Properties predicted by machine learning for known or invented materials (not simulated directly):

Ta3Cu3SnAu2O9F11 (P-1) by ML-r2SCAN and HSE06 => electronic permittivity 3.3
Pb2ZrTiO6 (R3m) by ML-HSE06 => electronic permittivity 5.7
CaLaAuSe3 (Cmcm) by ML-HSE06 => electronic permittivity 7.2
Ho3TaO7 (C2221) by ML-r2SCAN => electronic permittivity by r2SCAN 4.2
Nb2Sn4Bi2SF22 (P2_1/c) by ML-HSE06 => electronic permittivity 3.0
ordered Ac2Se1.5Te1.5 (Pmc2_1) by ML-r2SCAN and r2SCAN+rVV10 => electronic permittivity 7.7
Ba7PdIr8F48 (P1) by ML-HSE06 => electronic permittivity 2.7
LiSbS2 (R-3) by ML-HSE06 => electronic permittivity 6.8
Sr2ZrO4 (C222_1) by ML-r2SCAN => electronic permittivity 3.9
Ca2ZrRuO6 (P2_1/c) by ML-PBEsol+U => electronic permittivity 6.7
Bi2FeAlO6 (Pc) by ML-r2SCAN and PBEsol+U => electronic permittivity 6.9
Ag3HfCl6 (P2_1/c) by ML-r2SCAN+U and HSE06 => electronic permittivity 3.9
CdH20C18 (P2_1/c) by ML-r2SCAN => electronic permittivity 3.0
CdN3F2 (P-1) by ML-r2SCAN => electronic permittivity by r2SCAN 2.3
Ba2Hg(BO3)2 (Pnnm) by ML-r2SCAN => electronic permittivity by r2SCAN 3.3
TlPrTe2 (R-3m) by ML-r2SCAN => electronic permittivity by r2SCAN 9
BaGd2Sc2Tl2O12 (Pnma) by ML-HSE06 => electronic permittivity 4.8
KMg2(BF4)F4 (C2/m) by ML-r2SCAN => electronic permittivity 1.9
CsZnB3O6 (R-3m) by ML-r2SCAN => electronic permittivity 2.6
BaSn3Te4 (Cmmm) by ML-HSE06 => electronic permittivity 21
ordered Sr0.5Ca0.5As (P-6m2) by ML-r2SCAN and r2SCAN+rVV10 => electronic permittivity 7.7
BeSiN2 (P-42c) by ML-r2SCAN => electronic permittivity by r2SCAN 4.3
LaY3Hf3N8 (Cmc2_1) by ML-HSE06 => electronic permittivity 8.0
Rb4Y4Hf2Ga2O15 (P-1) by ML-r2SCAN => electronic permittivity by r2SCAN 3.4